Rough figures, taken from calculations and perturbed at random

Within approximate r2SCAN, migration of interstitial Ni in YF3 (Pnma) (orthorhombic, charge +2, unpaired electrons: 2) is found to have a migration barrier (along [0 1 0]) of 2.45 eV. Sn on interstitial sites in charge state +2 in Ge (diamond-cubic) was studied in approximate HSE06, where its hopping barrier for long-range diffusion (in all three dimensions) equals 1.01 eV. Ta in interstitial configuration in charge state +5 in La2O3 (hexagonal) was studied in approximate r2SCAN, where its long-range migration barrier (within the (0 0 1) plane) equals 1.42 eV. Sb migration by the interstitial mechanism in SiGe (F-43m) (ordered zinc-blende, charge -1) was studied in approximate HSE06, where its kinetic barrier to long-range diffusion (within the (1 -1 -1) plane) equals 0.75 eV. Interstitial As in the +1 charge state in MoS2 (P63/mmc) (bulk 2H, unpaired electrons: 2) was studied in approximate r2SCAN (remark: r2SCAN's barrier changed by -0.21 eV from the smaller supercell to the larger, so it may not be converged in the cell's size; If the spin changes on the way, to 0 unpaired electrons, the barrier in r2SCAN could be as low as 0.26 eV; If the spin changes on the way, to 0 unpaired electrons, the barrier in HSE06 could be as low as 0.18 eV), where its long-range migration barrier (within the (0 0 1) plane) equals 0.12 eV. Within approximate r2SCAN, the +1 state of Al interstitial in zinc-blende CdTe is found to have an activation energy for migration (in all three dimensions) of 0.94 eV. As migration by the interstitial mechanism in GaN (P63mc) (wurtzite, charge +3) was studied in approximate HSE06, where its migration energy (within the (0 0 1) plane) equals 1.36 eV. Diffusing Ru interstitials in the 0 charge state in ZnTe (F-43m) (zinc-blende, unpaired electrons: 2) was studied in approximate r2SCAN (remark: The search reached its limit of time before it had tried every likely hop, so a lower path is likelier than usual), where its kinetic barrier to long-range diffusion (in all three dimensions) equals 0.62 eV. Within approximate r2SCAN, S_Se bound to a nearest-neighbour Se vacancy in the 0 charge state in ZnSe (F-43m) (zinc-blende) is found to have a migration barrier (in all three dimensions) of 2.54 eV. Substitutional Pd on the Rh sublattice diffusing with a Rh vacancy in Rh (Fm-3m) (fcc) was studied in approximate r2SCAN, where its migration barrier (in all three dimensions) equals 2.2 eV. As on the Si site paired with a Si vacancy carrying total charge 0 in 3C-SiC (unpaired electrons: 1) was studied in approximate HSE06, where its rate-limiting migration barrier (in all three dimensions) equals 4.58 eV. Cl on interstitial sites [-1] in BeO (P63mc) (wurtzite) was studied in approximate HSE06, where its migration enthalpy (in all three dimensions) equals 1.95 eV.